# Learned estimates of DFT results for real and hypothetical materials (not first-principles results)

Formula  Space group  Case  Theory  Remark  Result
lithium fluoride (100) (Fm-3m)/xenon difluoride (101) (I4/mmm)  -  -  ML-r²SCAN+rVV10  this method failed a lab check  work of separation 0.2 J m⁻²
Ge in W at 600 K  -  -  ML-r²SCAN  -  Gibbs free energy of grain boundary segregation -1.5 eV
a-Nb2O5-SiO2-TiO2 (molar ratio 32.5:57:10.6)  -  -  ML-r²SCAN  a learned potential made the glass  static k value 11
monoclinic LiVMoO6 (lithium vanadium molybdenum oxide)  C2/m  -  ML-PBE0  -  predicted band gap 5.0 eV
RaSiTeSe2  Pnma  Tl on Ra's site  an ML model of the study of a defect (r²SCAN+rVV10, against HSE06's band edges, with one trapped carrier's self-interaction removed)  further charges may be stable  energy of formation of the defect with the Fermi energy at the gap centre, in the growth limit that favours it 0.1 eV
film of rhodium(001) on A-type sesquioxide-type lanthanum oxide (0001)  -  -  ML-r²SCAN+rVV10 with HSE06 band edges  -  electron injection barrier 2.5 eV
Ti2WSb  P3m1  (11-20) surface  ML-r²SCAN  -  γ_surf 1.5 J m⁻²
F-43m NbFeSb(100) on Fm-3m Th(111), fit 2  -  -  ML-r²SCAN+rVV10  this method failed a lab check  work of separation 3.0 J m⁻²
amorphous SiO2/HfO2 with a mixed-oxide dipole layer (75% Sc, 25% Y)  -  -  ML-r²SCAN  a learned potential made the glass; this method failed a lab check; the HfO2 is largely crystalline  Vth change -0.19 V
cubic CdSc2O4 (cadmium scandium oxide)  Fd-3m  -  ML-HSE06  -  predicted band gap 4.5 eV
rhombohedral Sr2ZnAs (strontium zinc arsenide)  R-3m  -  ML-HSE06  -  predicted band gap 0.0 eV
triclinic NaSrP3O9(001) surface  P-1  -  an ML model of the study of adsorption in HSE06+D4 (starting from r²SCAN+rVV10's structures)  -  E_ads(O) from HSE06+D4 3.5 eV
amorphous zirconia with a largely disordered Zr3Zn overlayer, interfacial oxygen 7 nm⁻²  -  -  ML-r²SCAN  a learned potential made the glass; this method failed a lab check  effective work function 3.6 eV
YSbO4  P21/c  -  ML-r²SCAN  -  isotopically pure average lattice thermal conductivity at room temperature (r2SCAN, BTE) 6 W/m-K
monoclinic LaBi3Mn8O20 (lanthanum bismuth manganese oxide)  C2/m  -  ML-HSE06  -  predicted band gap 0.8 eV
tetragonal CaNiAl5 intermetallic  P4/mmm  -  ML-r²SCAN  -  predicted band gap 0.0 eV